Output of a DFT surrogate for known or invented materials (not simulated directly)

Compound  Space group  Case  Theory  Remark  Result
orthorhombic FeHfSc2N4 (0 0 1) surface  Immm  -  ML-RPBE  -  RPBE adsorption energy of C 3.32 eV
tetragonal TiSi2N4  P4122  -  ML-r2SCAN  -  conduction-band effective mass 0.64 m0
monoclinic VHfMgN3 (3 1 -2) surface  C2/m  -  ML-LDA  -  surface energy per unit area 1.50 J/m^2
rhombohedral CsGeI3(11-20) deposited on trirutile MgTa2O6(100)  -  -  ML-r2SCAN+rVV10 with HSE06 band edges  -  E_v(CsGeI3) - E_v(MgTa2O6) 3.36 eV
orthorhombic GaInTeS2  C2221  -  ML-r2SCAN+rVV10  -  modulus of rigidity (G) 18.3 GPa
Y2MgZrO6  P21/c  -  ML-r2SCAN  -  m_h* 2.85 m0
cubic Na2S(111) deposited on tetragonal CuInSe2(110)  -  -  ML-r2SCAN+rVV10 with HSE06 band edges  -  E_v(Na2S) - E_v(CuInSe2) -1.21 eV
Y2MoO5  P-1  -  ML-HSE06  -  predicted band gap 1.54 eV
GaN channel with an a-P0.7B0.3O2.2 dielectric  -  -  ML-r2SCAN with hybrid band edges  a learned potential made the glass; this method failed a lab check  ΔE_c (P0.7B0.3O2.2 relative to GaN) 4.90 eV
monoclinic Ga3ScN4  Cm  missing nitrogen atom  ML-r2SCAN with HSE06 band edges  further charges may be stable  (+/0) level relative to the valence band maximum 2.86 eV
glassy Sb23Ge18Te30Se29  -  -  ML-r2SCAN+rVV10  a learned potential made the glass  formation energy relative to the pure elements -0.06 eV atom⁻¹
single-layer PbI2 supported on Pb(111)  -  -  ML-r2SCAN+rVV10  -  unrelaxed W_sep 0.25 J/m^2
rhombohedral Cs3H2  R-3m  -  ML-r2SCAN+rVV10  -  modulus of rigidity (G) 4.08 GPa
tetragonal Au3Rh4Pd2In9  P4/mmm  -  ML-r2SCAN  -  E_form -0.39 eV atom⁻¹
SrBi2F8  C2/m  -  ML-HSE06  -  high-frequency dielectric constant 2.91
GdAgHfO4  P4/nmm  (100) surface, from the bulk band edges  ML-r2SCAN  -  E_vac − E_VBM 5.05 eV